Estimates, from a fitted model

For each compound: ML-estimated band gap energy [eV]; ML-estimated average atomic volume [Å^3]; ML-estimated bulk modulus [GPa]; ML-estimated shear modulus [GPa]
Er1.96Tm0.04Si2O7 is 7.10, 12.7, 157, 67
NiC2(ON)2 is 3.43, 11.9, 37.9, 27.0
CaAl2(SiTe4)2 [C2/c] is 1.40, 31, 26.9, 14.1
V4TiSe8 [F-43m] is 0.09, 19.5, 78, 37.8
HfSiTe4 is 0.79, 30, 28.4, 18.4
Mn2Tl2SnS4 [Ibam] is 1.50, 24, 33.0, 17.9
SbBr2 is 2.54, 33, 15.1, 7.5
TlO0.79Se0.21 [Fm-3m] is 2.03, 21, 28.2, 9.7
Tl2SiS3 is 2.38, 26, 20.7, 9.0
Cs3Bi1.5Sb0.5Cl9 is 2.91, 33, 14.3, 7.6
Cs2SnI5.66Cl0.34 is 1.29, 44, 10.3, 5.1
SmFe0.05Mn0.95O3 is 1.25, 11.7, 159, 68
CsCaBi is 0.85, 43, 19.2, 9.6
Hf0.2Sn0.8TlS2 is 1.45, 26, 28.6, 16.1
NaIn0.85Al0.15Te2 is 1.57, 31, 21.6, 11.0
AgHgPO4 is 3.11, 13.6, 75, 19.5
Tl2AlGaTe4 [I4/mcm] is 1.11, 31, 22.9, 14.4
Al0.81B0.19N is 5.89, 9.8, 216, 134
Cd0.99Ag0.01Te is 1.49, 33, 40.7, 13.8
Ba4NaAl2B8Br3Se4.5O13.5 is 4.13, 17.8, 41.3, 22.8
Mg2Si0.23Ge0.77 is 0.70, 22, 54, 47.2
K2BaSnS4 is 3.30, 29, 23.7, 12.9
CdIn2Te3.94S0.06 is 1.27, 34, 27.9, 14.5
Ba1.724H2.447Cl0.22I0.78 is 3.07, 24, 26.5, 17.2
Cs3Bi0.8Sb1.2Cl9 is 2.81, 33, 15.0, 7.8
K2CuCl4 is 1.91, 27, 18.2, 7.6
Rb2SeI6 is 1.27, 41, 13.6, 5.8
Nb2Zn0.2Cu2.8O8 is 2.47, 12.1, 86, 41.1
Na2NdInTe4 is 1.56, 32, 26.3, 13.4
SbS1.94Se0.06PCl6 is 2.65, 28, 10.0, 5.3
RbSrCO3H0.1F0.9 [P-6m2] is 6.42, 16.4, 48.2, 22.0
CdTe0.99Se0.01 is 1.47, 33, 41.4, 14.1